* amorphous Sb17Ge18As21Te37Se7: an ML model of a learned potential density 5.37 g cm⁻³
* P-6m2 MoP(10-11) on C2/c Ta2O5(100): ML-r2SCAN+rVV10 with HSE06 band edges (remark: this method failed a lab check) electron Schottky barrier 0.83 eV
* crystalline Ru$_{3}$Mo/ZrO$_{2}$ interface, with 7 O/nm² at the interface: ML-DFT (r2SCAN) (remark: a learned potential made the glass; this method failed a lab check) gate electrode EWF 5.03 eV
* YMoSe3 in C2/m, interstitial Y: ML-r2SCAN+rVV10 with HSE06 band edges (remark: further charges may be stable) (+1/0) defect level above the top of the valence band 1.03 eV
* NaMn$_{3}$C$_{4}$O$_{12}$ in R32, No. 155: ML-r2SCAN+U formation energy per atom -1.80 eV/atom
* amorphous Hf-Si-Al-O-N (cation ratio Hf:Si:Al = 59:34:7, N/(N+O) = 0.5): ML-r2SCAN+rVV10 (remark: a learned potential made the glass) density 7.40 g cm⁻³
* amorphous Mo85Ba7Ge8 oxide: ML-r2SCAN+rVV10 (remark: a learned potential made the glass) density 4.65 g cm⁻³
* sodium trioxovanadate(V) in P1, No. 1: ML-DFT (r2SCAN) electronic part of the relative permittivity at the r²SCAN level 3.81
* C$_{21}$H$_{16}$N$_{2}$O in Cc, No. 9: ML-r2SCAN+rVV10 shear elastic modulus 4.85 GPa
* Os$_{2}$OCl$_{8}$ in C2/m, No. 12, dysprosium substitutional on osmium, optimal growth conditions for forming the defect: ML-r2SCAN with HSE06 band edges (remark: further charges may be stable) defect formation energy at mid-gap 3.02 eV
* TaCuAu2Te4(001) surface in P-42m, tetragonal, from the bulk band edges: ML-r2SCAN+rVV10 valence band maximum below the vacuum level 4.43 eV
* β-In0.5Ga1.5O3/β-Al0.75In0.25GaO3 on β-Al0.5In0.25Ga1.25O3(−201): an ML model of a dielectric-dependent hybrid + SOC (remark: this method failed a lab check) CBO (β-Al$_{0.75}$In$_{0.25}$GaO$_{3}$ relative to β-In$_{0.5}$Ga$_{1.5}$O$_{3}$) 0.64 eV
* Pt$_{3}$La/SiO$_{2}$ interface: ML-DFT (r2SCAN) (remark: a learned potential made the glass) ideal work of separation with unrelaxed surfaces 1.22 J m-2
* Ga$_{2}$MnCa$_{2}$GeSi$_{2}$ in P3m1, No. 156: ML-DFT (r2SCAN) shear elastic modulus 39.1 GPa
* Ta2Fe3Ru in P63/mmc: ML-DFT (r2SCAN) ω$_{p}$ 2.10 eV
* amorphous Si-Ba-O-N (cation ratio Si:Ba = 73:27, N/(N+O) = 0.52): ML-r2SCAN+rVV10 (remark: a learned potential made the glass) ΔE$_{f}$ -2.07 eV/atom